Properties predicted by machine learning for possibly hypothetical materials

Compound & Space group & Functional & DFT-r2SCAN adsorption energy of atomic fluorine [eV] \\
\hline
Ca₂BeSi₃(10-12) surface & #191 & ML-r2SCAN & -2.49 \\